Estimates for ideal, clean interfaces

Ti5Si3(10-10) on top of TiW(110) [bcc (110)]
functional: ML-predicted r²SCAN+rVV10
interface separation energy: 4.5 J/m2

Li(110) on top of Ba2ZnSb2(010)
functional: ML-predicted r²SCAN+rVV10
remark: this method failed a lab check: work of separation
interface separation energy: 0.7 J/m2

TaSi2(0001) on top of CuAu(110)
functional: ML-predicted r²SCAN+rVV10
interface separation energy: 3.14 J/m2

P6/mmm FeSn(20-21) on P63/mmc Co(0001)
functional: ML-predicted r²SCAN+rVV10
interface separation energy: 3.06 J/m2

GaP(111)B on top of Li3As(10-10)
functional: ML-predicted r²SCAN+rVV10
interface separation energy: 1.09 J/m2

Nb5N6(0001) on top of NiSi2(111)
functional: ML-predicted r²SCAN+rVV10
interface separation energy: 2.27 J/m2

Re(0001) on top of La2SiO5(010)
functional: ML-predicted r²SCAN+rVV10
remark: this method failed a lab check: work of separation
interface separation energy: 1 J/m2

CoGa(111) on top of In2Se3(10-10)
functional: ML-predicted r²SCAN+rVV10
remark: this method failed a lab check: work of separation
interface separation energy: 1.98 J/m2

P42/mnm CrO2(110) on P-4m2 InGaAs2(100) [zincblende (110)]
functional: ML-predicted r²SCAN+rVV10
remark: this method failed a lab check: work of separation
interface separation energy: 0.84 J/m2

Pnnm PtGe2(110) on Fm-3m Th(110)
functional: ML-predicted r²SCAN+rVV10
interface separation energy: 3.18 J/m2

TiTe2(0001) on top of InGaO3(10-12)
functional: ML-predicted r²SCAN+rVV10
remark: this method failed a lab check: work of separation
interface separation energy: 0.38 J/m2

Cr3C(010) on top of Bi2Te2Se(0001)
functional: ML-predicted r²SCAN+rVV10
remark: this method failed a lab check: work of separation
interface separation energy: 2.27 J/m2